Estimates, from a fitted model

the tantalum iron barium telluride TaFe1.17Ba0.06Te3's room-temperature ML-estimated θ_D is 178 K.

Tm1.8Sm0.2O3's room-temperature ML-estimated Hill shear modulus is 68 GPa.

NaNb3(InO3)4's room-temperature ML-estimated E_g is 2.91 electronvolts.

LiB6Se4N6O8's room-temperature ML-estimated atomic volume is 14.81 Å³.

K2SeI6's room-temperature ML-estimated elastic constant C11 is 23 GPa.

Mn2Ca3LiPO10's room-temperature ML-estimated thermal conductivity is 2.31 W/(m K).

GaW (P2/c)'s room-temperature ML-estimated melting point is 1600 kelvin.

CdFe2's room-temperature ML-estimated thermal conductivity is 29.6 W/(m K).